Estimates for ideal, clean interfaces

* VIr3(110) [Pm-3m] on top of AuSn(0001) [P63/mmc]: ML-predicted r²SCAN+rVV10 separation work 3.53 J/m^2
* P6/mmm HfB2(11-20) on R-3m Ba2NF(0001): ML-predicted r²SCAN+rVV10 (remark: this method failed a lab check: work of separation) separation work 1.31 J/m^2
* P63/mmc Lu(10-10) on P63/mmc Dy(10-11): ML-predicted r²SCAN+rVV10 separation work 2.27 J/m^2
* P4/mmm TiAl(101) on Fd-3m LiGa(111): ML-predicted r²SCAN+rVV10 separation work 1.77 J/m^2
* NbTe4(100) [P4/mcc] on top of MoC(11-20) [P-6m2]: ML-predicted r²SCAN+rVV10 separation work 1.45 J/m^2
* Ti2C(100) [Fd-3m] on top of Ta5N6(0001) [P63/mcm]: ML-predicted r²SCAN+rVV10 separation work 2.28 J/m^2
* Mo3Ge(100) [Pm-3n] on top of Mo5Ge3(100) [I4/mcm]: ML-predicted r²SCAN+rVV10 separation work 3.46 J/m^2
* Li(110) on VB(111) (CrB type): ML-predicted r²SCAN+rVV10 (remark: this method has passed no lab check, and failed one on pairs that react) ideal work of separation (W_sep) 2.18 J/m^2
* ZrRu(111) [Pm-3m] on top of NiSb2(010) [Pnnm]: ML-predicted r²SCAN+rVV10 separation work 3.26 J/m^2
* P42/nmc ZrO2(100) on Pnma SnSe(100): ML-predicted r²SCAN+rVV10 separation work 0.6 J/m^2
* RuP2(101) [Pnnm] on top of CdSe(110) [F-43m]: ML-predicted r²SCAN+rVV10 separation work 0.98 J/m^2
* NdPt2(111) [Fd-3m] on top of MgAu(111) [Pm-3m]: ML-predicted r²SCAN+rVV10 separation work 2.52 J/m^2
* ZrB2(10-11) [P6/mmm] on top of Co2Al9(001) [P21/c]: ML-predicted r²SCAN+rVV10 separation work 3.43 J/m^2
* Im-3m Fe(100) on I-42d CuGaTe2(110): ML-predicted r²SCAN+rVV10 (remark: this method failed a lab check: work of separation) separation work 1.96 J/m^2
* Hf3Si2(110) [P4/mbm] on top of Ta5Si3(101) [I4/mcm]: ML-predicted r²SCAN+rVV10 separation work 4.54 J/m^2
* Tl(0001) on NbSi2(0001) (C40 structure): ML-predicted r²SCAN+rVV10 (remark: this method has passed no lab check, and failed one on pairs that react) ideal work of separation (W_sep) 1.51 J/m^2
* Ce(001) on IrO2(110) (rutile type): ML-predicted r²SCAN+rVV10 (remark: this method has passed no lab check, and failed one on pairs that react) ideal work of separation (W_sep) 5.55 J/m^2
* Ta2Ni(101) [I4/mcm] on top of TeO3(01-12) [R-3c]: ML-predicted r²SCAN+rVV10 (remark: this method failed a lab check: work of separation) separation work 8.32 J/m^2
* TiAl(001) [P4/mmm] on top of ScPt(110) [Pm-3m]: ML-predicted r²SCAN+rVV10 separation work 3.66 J/m^2
* MgTe2O5(110) [Pbcn] on top of Sc2Te3(001) [Fddd]: ML-predicted r²SCAN+rVV10 separation work 0.72 J/m^2
* YMg(100) [Pm-3m] on top of Hf2Si(211) [I4/mcm]: ML-predicted r²SCAN+rVV10 separation work 2.48 J/m^2
* Ni3Se2(10-11) [R32] on top of LaSe(100) [Fm-3m]: ML-predicted r²SCAN+rVV10 separation work 1.69 J/m^2
* CoGe2(111) [Cmce] on top of Sb2S3(100) [Pnma]: ML-predicted r²SCAN+rVV10 (remark: this method failed a lab check: work of separation) separation work 0.59 J/m^2
* Pm-3m LaZn(110) on Immm Na2PtO2(010): ML-predicted r²SCAN+rVV10 (remark: this method failed a lab check: work of separation) separation work 1.37 J/m^2
* PdCu3(110) [Pm-3m] on top of Sb(0001) [R-3m]: ML-predicted r²SCAN+rVV10 separation work 1.85 J/m^2
* La(0001) [P63/mmc] on top of Pt2Si3(0001) [P63/mmc]: ML-predicted r²SCAN+rVV10 separation work 3.4 J/m^2
* Fm-3m CrN(100) on R-3m B(10-11): ML-predicted r²SCAN+rVV10 separation work 2.71 J/m^2
* RuAl(100) [Pm-3m] on top of ScAlN2(100) [Pmc21] [wurtzite (11-20)]: ML-predicted r²SCAN+rVV10 (remark: this method failed a lab check: work of separation) separation work 3.12 J/m^2
* HfPdSn(100) [F-43m] on top of NaRhO2(10-14) [R-3m]: ML-predicted r²SCAN+rVV10 separation work 1.86 J/m^2
* NaTmS2(10-14) [R-3m] on top of PbTiO3(110) [Pm-3m]: ML-predicted r²SCAN+rVV10 separation work 1.02 J/m^2
* TaC(100) [Fm-3m] on top of K2O(111) [Fm-3m]: ML-predicted r²SCAN+rVV10 (remark: this method failed a lab check: work of separation) separation work 0.47 J/m^2
* CaMg2Bi2(10-11) [P-3m1] on top of BiTaO4(010) [Pnna]: ML-predicted r²SCAN+rVV10 separation work 0.74 J/m^2